Approximate values: calculated results with some random noise added.

With approximate hybrid DFT (HSE06), the migration energy (Em) parallel to [1 0 0] for vacancy-mediated carbon diffusion on the oxygen sublattice in zircon-type ZrSiO4 (I41/amd, net charge 0) (remark: In r2SCAN a form with the empty site further from the guest, or the host further rearranged, lies up to 0.8 eV below the lowest compact form) is about 1.49 eV.
Estimated 3D migration barrier for vacancy-mediated germanium diffusion on the yttrium sublattice in bixbyite Y2O3 (Ia-3, doubly negative) (approximate hybrid DFT (HSE06)): about 2.96 eV.
In the approximate hybrid DFT (HSE06) description of vacancy-mediated tin diffusion on the aluminum sublattice in corundum Al2O3 (R-3c, doubly negative) (remark: 1 of the search's elastic bands or relaxations gave no result, which could hide a lower path), the migration energy barrier Em parallel to the (0 0 1) plane is 2.36 eV.
Question: For Cl migration by the interstitial mechanism in Y2O3 (Ia-3, bixbyite, charge -1), what is the 3D migration barrier in approximate hybrid DFT (HSE06)? Answer: about 2.1 eV.
The approximate hybrid DFT (HSE06) 3D migration barrier for interstitial palladium (Pd_{i}) diffusion in garnet Al5Y3O12 (Ia-3d, doubly positive) is about 1.0 eV.
Evaluating the 3D migration barrier for B migration by the interstitial mechanism in In2O3 (Ia-3, bixbyite, charge +3) with approximate DFT (r2SCAN) gives about 2.16 eV.
Here the migration energy barrier Em parallel to the (0 0 1) plane for interstitial chlorine (Cl_{i}) diffusion in bulk 2H-WS2 (P63/mmc, singly positive) is given by approximate hybrid DFT (HSE06) as about 0.2 eV.
Going by approximate DFT (r2SCAN), the migration energy (Em) parallel to [0 0 1] for vacancy-mediated strontium diffusion on the hafnium sublattice in polar orthorhombic HfO2 (Pca21, net charge -6) should be about 3.1 eV.
Next is interstitial iron (Fe_{i}) diffusion in diamond-cubic Ge (Fd-3m, singly positive, unpaired electrons: 3) (remark: The search reached its limit of time before it had tried every likely hop, so a lower path is likelier than usual), where approximate DFT (r2SCAN) puts the 3D migration barrier at about 0.26 eV.
The approximate DFT (r2SCAN) 3D migration barrier for vacancy-mediated rhenium diffusion on the titanium sublattice in C54 TiSi2 (Fddd) (remark: In r2SCAN the search met a form with two or more host atoms on other elements' sites, 1.6 eV under the path's top) is about 5.35 eV.
Modelling As migration by the interstitial mechanism in Si (Fd-3m, diamond-cubic, charge -1) with approximate hybrid DFT (HSE06), one finds that the 3D migration barrier is about 0.4 eV.
For reference, the approximate DFT (r2SCAN) migration energy barrier Em parallel to the (0 0 1) plane for interstitial palladium (Pd_{i}) diffusion in hexagonal La2O3 (P-3m1, net charge 0) is about 0.5 eV.
